Estimates for ideal, clean interfaces

Compound; Method; Remark; Work of separation [J m-2]
TaC(100) (Fm-3m) deposited on NdS(100) (Fm-3m); estimated r2SCAN+rVV10; -; 1.3
KMgF3(100) (Pm-3m) deposited on Ga4GeO8(20-1) (C2/m); estimated r2SCAN+rVV10; -; 0.37
Hf2Si(001) (I4/mcm) deposited on TbNiSb(110) (F-43m); estimated r2SCAN+rVV10; this method failed a lab check: work of separation; 3.01
NbN(100) (Fm-3m) deposited on PrOBr(001) (P4/nmm); estimated r2SCAN+rVV10; this method failed a lab check: work of separation; 0.42
LuIr2(100) (Fd-3m) deposited on HfW2(100) (Fd-3m); estimated r2SCAN+rVV10; -; 6.55
W(100) (Im-3m) deposited on In4Te3(010) (Pnnm); estimated r2SCAN+rVV10; this method failed a lab check: work of separation; 1.62
V(110)/MoSi2(110) (molybdenum disilicide type); estimated r2SCAN+rVV10; this method has passed no lab check, and failed one on pairs that react; 4.9
Cr(110) (Im-3m) deposited on ZrNi3(10-10) (P6_3/mmc); estimated r2SCAN+rVV10; -; 4.39
Ba2SnO4(001) (I4/mmm) deposited on K2Te(111) (Fm-3m); estimated r2SCAN+rVV10; -; 0.3
ScTe(10-13) (P6_3/mmc) deposited on ThNi2(0001) (P6/mmm); estimated r2SCAN+rVV10; -; 2.9
CsPbBr3(110) (Pm-3m) deposited on LaYO3(100) (Pnma); estimated r2SCAN+rVV10; -; 0.67
HfN(100) (Fm-3m) deposited on IrSi(101) (Pnma); estimated r2SCAN+rVV10; -; 2.7